Estimates for ideal, clean interfaces

[ML-r2SCAN+rVV10] R-3 MgTiO3(10-14) grown on I-42m NiSi3P4(102): ideal work of separation = 0.97 J m⁻²
[ML-r2SCAN+rVV10] film of Cu3Au(111) on δ-MoN-structured MoN(0001) (remark: this method has passed no lab check, and failed one on pairs that react): ideal work of separation = 2.25 J m⁻²
[ML-r2SCAN+rVV10] film of Rh(111) on ζ-Fe2N-structured Mo2C(111) (remark: this method has passed no lab check, and failed one on pairs that react): ideal work of separation = 4.14 J m⁻²
[ML-r2SCAN+rVV10] Pm-3m Ti3AlC(100) grown on Pbam PbZrO3(001) (remark: this method failed a lab check: work of separation): ideal work of separation = 3.41 J m⁻²
[ML-r2SCAN+rVV10] Im-3m Nb(111) on P4/mmm MnIr(110): ideal work of separation = 4.39 J m⁻²
[ML-r2SCAN+rVV10] P6_3/mmc Ta2AlC(0001) grown on P-3m1 TiSe2(0001): ideal work of separation = 2.34 J m⁻²
[ML-r2SCAN+rVV10] P-6m2 ZrTe(11-20) on P42/mnm SnO2(110) (remark: this method failed a lab check: work of separation): ideal work of separation = 2.07 J m⁻²
[ML-r2SCAN+rVV10] P63/mmc ZrNi3(10-10) on Fm-3m YSb(100): ideal work of separation = 2.4 J m⁻²
[ML-r2SCAN+rVV10] Pm-3m VIr3(110) grown on Pm-3m VRh3(110): ideal work of separation = 7.1 J m⁻²
[ML-r2SCAN+rVV10] Pm-3m TiRu(110) grown on Fd-3m Bi2Ru2O7(100): ideal work of separation = 3.75 J m⁻²
[ML-r2SCAN+rVV10] Pm-3m HfRu(110) grown on Cmc2_1 Bi2SiO5(100) (remark: this method failed a lab check: work of separation): ideal work of separation = 3.42 J m⁻²
[ML-r2SCAN+rVV10] P4/mmm MnGa(001) grown on I4/mcm Hf2Ge(101): ideal work of separation = 3.24 J m⁻²
[ML-r2SCAN+rVV10] film of Co(0001) on N-ended TaN(11−21) (ε-TaN type) (remark: this method has passed no lab check, and failed one on pairs that react): ideal work of separation = 3.37 J m⁻²
[ML-r2SCAN+rVV10] Fddd TiSi2(001) on P63/mcm Sc5Si3(0001): ideal work of separation = 2.66 J m⁻²
[ML-r2SCAN+rVV10] Pnma Ni2Si(001) grown on P6/mmm VB2(10-12): ideal work of separation = 4.41 J m⁻²
[ML-r2SCAN+rVV10] Pm-3m PdCu3(110) grown on I-42d CuInSe2(101) (remark: this method failed a lab check: work of separation): ideal work of separation = 1.7 J m⁻²
[ML-r2SCAN+rVV10] Fd-3m LaPt2(111) grown on Im-3m Nb(111): ideal work of separation = 3.02 J m⁻²
[ML-r2SCAN+rVV10] film of Zn(0001) on rock salt-structured TaC(110) (remark: this method has passed no lab check, and failed one on pairs that react): ideal work of separation = 2.82 J m⁻²
[ML-r2SCAN+rVV10] Fd-3m LaMg2(110) grown on P4/mmm FePt(001): ideal work of separation = 3.41 J m⁻²
[ML-r2SCAN+rVV10] P6/mmm VB2(10-11) grown on P-6m2 TaN(10-10): ideal work of separation = 2.09 J m⁻²
[ML-r2SCAN+rVV10] P6_3/mmc Ti3SiC2(0001) grown on R-3m NaRhO2(0001) (remark: this method failed a lab check: work of separation): ideal work of separation = 1.19 J m⁻²
[ML-r2SCAN+rVV10] P4/nmm PrOCl(001) grown on Pbca PdS2(001): ideal work of separation = 0.37 J m⁻²
[ML-r2SCAN+rVV10] P6/mmm BaAg5(11-21) on P63/mmc Tm(0001): ideal work of separation = 2.26 J m⁻²
[ML-r2SCAN+rVV10] F-43m VFeSb(110) grown on F-43m YNiBi(110): ideal work of separation = 2.12 J m⁻²